crystal; symmetry; theory; remark; result
amorphous Ag14Se86; -; ML-r2SCAN+rVV10; a learned potential made the glass; Young's modulus 19.4 GPa
amorphous Si31N20Ge42Sr7 at 2.743 g/cm³; -; ML-r2SCAN+rVV10; a learned potential made the glass; Young's modulus 128 GPa
Mg3Pd2; R-3; ML-DFT (r2SCAN); -; shear modulus 28.9 GPa
glassy Ta0.5Ge0.26Hf0.24O2.25; -; ML-r2SCAN+rVV10; a learned potential made the glass; formation energy -2.85 eV/atom
ScAgSrZn; F-43m, cubic; ML-DFT (r2SCAN); -; shear modulus 23.3 GPa
Hf3MgBe2N6; P2, monoclinic; ML-DFT (r2SCAN); -; mean electron mass 0.53 m_e
Na2MgGeTe4; I-42m, tetragonal; ML-r2SCAN and r2SCAN+rVV10; -; electronic permittivity 7.34
rhombohedral Sr3P2O8(0001) on cubic BeS(110); -; ML-r2SCAN+rVV10 with HSE06 band edges; -; valence offset (film less substrate) 1.67 eV
TiS2/monolayer WSSe (Se side down) junction; -; ML-r2SCAN+rVV10 with HSE06 band edges; this method failed a lab check; electron barrier 2.02 eV
amorphous S45Ge10Te45; -; ML-r2SCAN with HSE06's shift; "a learned potential made the glass; this method failed a lab check"; estimated Tauc gap 0.82 eV
Gd2MoO5; P4/m, tetragonal; ML-r2SCANh; without LO-TO splitting; top optical phonon 777 cm-1
glassy Te0.43Se0.32Sb0.25; -; ML-DFT (r2SCAN); a learned potential made the glass; static dielectric constant 36.2